CaHfV2O8 (I-4m2) by ML-DFT (r2SCAN) (remark: without LO-TO splitting) => highest zone-center phonon 946 cm-1
CsPO$_{2}$S (P2$_{1}$/c) by ML-r2SCAN0 (remark: without LO-TO splitting) => highest zone-center phonon 1280 cm-1
cobalt orthogermanate (Co$_{2}$GeO$_{4}$) (Pnma) by ML-r2SCAN+U (remark: without LO-TO splitting) => highest zone-center phonon 793 cm-1
Ga$_{3}$AsSe$_{3}$ (Pmn2$_{1}$) by ML-r2SCAN+rVV10 (remark: without LO-TO splitting) => highest zone-center phonon 297 cm-1
RbAlSiO$_{4}$ (P31c) by ML-hybrid DFT (HSE06) (remark: without LO-TO splitting) => highest zone-center phonon 1125 cm-1
calcium metatantalate (CaTa$_{2}$O$_{6}$) (Pbcn) by ML-r2SCAN+U (remark: without LO-TO splitting) => highest zone-center phonon 890 cm-1
CuIr$_{2}$S$_{4}$ (P2/m) by ML-DFT (r2SCAN) (remark: without LO-TO splitting) => highest zone-center phonon 423 cm-1
MgAl$_{3}$InAgSe$_{6}$ (C222$_{1}$) by ML-r2SCANh (remark: without LO-TO splitting) => highest zone-center phonon 401 cm-1